Neither calculated nor measured, every value below is a machine-learned model's estimate of what the named method would find. Some random noise has been added.

The table lists the ML-predicted r2SCAN bulk-to-interface segregation energy for an extra vanadium atom between lattice sites placed at the CuAl (relaxed from COD 9017528)-on-Si(111) interface (remark: an idealized interface) as about -2.4 eV.
With exchange and correlation described by ML-predicted r2SCAN, the segregation energy per atom (most stable interface position minus a position inside the semiconductor) for substitutional S on the Si site at the interface of CoSi2 on Si(111) (remark: an idealized interface) is -1.5 eV.
If you need the dopant segregation energy (positive if the dopant prefers the semiconductor interior to every interface site) for one Pd atom in an interstitial position at the interface that Si(001) forms with amorphous Ta0.7Ga0.3O2.2 (remark: an idealized interface; a learned potential made the glass), ML-predicted r2SCAN gives -1.3 eV.
Method: ML-predicted r2SCAN; property: segregation energy (final minus initial energy as the dopant leaves the semiconductor interior for the best interface site); structure: an extra Ta atom between lattice sites at the La3Se4 (relaxed from COD 1537932)/Ge(001) interface (remark: an idealized interface); value: -1.87 eV.
We consider interstitial Co at the SiGe(001) face beneath a layer of HfSi (remark: an idealized interface), for which the ML-predicted r2SCAN minimum segregation energy (interface minus semiconductor interior, at the most favourable site) is -3.1 eV.
For reference, the ML-predicted r2SCAN segregation energy (final minus initial energy as the dopant leaves the semiconductor interior for the best interface site) for the As_Ge substitutional defect at the interface of amorphous La0.6Al0.4O1.5 on Ge(001) (remark: an idealized interface; a learned potential made the glass) is -0.7 eV.
Result for Zn on the Ge sublattice at the junction of amorphous Tm0.9Zn0.1O1.45 and Ge(001) (remark: an idealized interface; a learned potential made the glass), ML-predicted r2SCAN level, segregation energy (dopant energy at the best interface site minus that inside the semiconductor): 0.2 eV.
The interface segregation energy (lowest-energy interface site minus semiconductor bulk site) that ML-predicted r2SCAN assigns to interstitial Mo at the LaSi/SiGe(001) interface (remark: an idealized interface) is -0.5 eV.
At the ML-predicted r2SCAN level, the segregation energy (energy change on moving the dopant from inside the semiconductor to its most stable interface site) for Be substituting for Si at the interface that Si(001) forms with ZrVSi (remark: an idealized interface) is about -2.3 eV.
For reference, the ML-predicted r2SCAN segregation energy (dopant energy at the best interface site minus that inside the semiconductor) for interstitial Co sitting between the HfSn (relaxed from COD 2310242) film and the SiGe(110) surface (remark: an idealized interface) is about -2.7 eV.
For substitutional Be on the Si site at the interface of Sc3Si5 on SiGe(001) (remark: an idealized interface), ML-predicted r2SCAN gives the bulk-to-interface segregation energy as -1.7 eV.
Here the interface segregation energy for In substituting for Si at the interface of amorphous Zn0.7Zr0.3O1.3 on Si(001) (remark: an idealized interface; a learned potential made the glass) is given by ML-predicted r2SCAN as about 0.0 eV.
In the ML-predicted r2SCAN description of an extra Cu atom between lattice sites at the ZrGe/Ge(001) interface (remark: an idealized interface), the bulk-to-interface segregation energy is -1.54 eV.
Note on Se on a host lattice site at the Ti3Pt5/Si(111) interface (remark: an idealized interface): bulk-to-interface segregation energy with ML-predicted r2SCAN is about -1.5 eV.
For a system consisting of B on a host lattice site at the Si(111) face beneath a layer of La (remark: an idealized interface), the ML-predicted r2SCAN best-site segregation energy (interface minus semiconductor interior) is -1.2 eV.
We consider the Ru interstitial at the junction of Gd5Si3 and Ge(111) (remark: an idealized interface), for which the ML-predicted r2SCAN solute segregation energy (energy with the dopant at its preferred interface site less that with it in the semiconductor) is about -3.65 eV.
